Surrogate-model predictions for real and hypothetical materials (not simulated directly).

ML-r2SCAN+rVV10 gives C7H10Ru2O (Pca21) an effective hole mass of 11.3 mₑ. ML-DFT-r2SCAN gives a Zn₃Mn gate on amorphous HfO₂ (remark: a learned potential made the glass) an unrelaxed work of separation of 0.91 J/m2. ML-DFT-HSE06 predicts that N at the O position (N_O) in melilite-type barium magnesium disilicate (remark: further charges may be stable) has a donor level (0/+) above Ev of 0.88 eV. ML-DFT-r2SCAN predicts that Rb₃LaF₆ (P4₂/n) has an isotropic average of the lattice thermal conductivity tensor at 300 K without isotopic disorder (phonon Boltzmann equation, r2SCAN meta-GGA) of 0.91 W m⁻¹ K⁻¹. ML-DFT-r2SCAN predicts that SrYGaO4 (P-1) (at 300 K) has a kL (no isotope scattering) of 4.1 W m⁻¹ K⁻¹. ML-DFT-r2SCAN gives a-Zn₀.₅₈Si₀.₄₂O₁.₄₂ (remark: a learned potential made the glass) a static dielectric constant ε0 of 8.2. ML-DFT-r2SCAN gives Mn₃Cr₁₁CoAu₆Se₂₈ (C2/m) a predicted bandgap energy of 0.00 eV. ML-r2SCAN+rVV10 gives Pnma SrZrO₃(010)/P2₁/c Ba₃As₁₄(010) (remark: this method failed a lab check) an ideal work of separation of 0.58 J/m2. ML-DFT-r2SCAN gives the (0001) surface plane of CaZn₂Cl₆ (P-31m) (from the bulk band edges) an ionisation energy of 8.33 eV. ML-DFT-r2SCAN gives Zr₂MnCoB₂ (P2₁) a bulk modulus B0 of 174 GPa. ML-r2SCAN+rVV10 with HSE06 band edges gives the TaC(100)–monolayer WSi₂N₄ interface (remark: this method failed a lab check) a φBn of 0.39 eV. ML-DFT-PBEsol gives Ra₄Al₆O₁₃ (I-43m) an E_form of -2.97 eV/atom. an ML model of a learned potential predicts that amorphous Si63Al37 oxynitride with 29% N has a specific mass of 2.69 g/cm³. ML-DD-RSH-CAM gives F on O's site in ZnRh2O4 (Fd-3m) (remark: further charges may be stable) a donor level (0/+) above Ev of 2.61 eV. ML-r2SCAN+rVV10 gives Bi₂CuAlS₅ (Cmc2₁) a G of 21.4 GPa. ML-r2SCAN on a learned potential's paths gives vacancy-mediated Mg self-diffusion in CdMg₇Se₈ (F-43m) (ion charge: 2, path: the easiest) an activation energy for migration of 0.87 eV.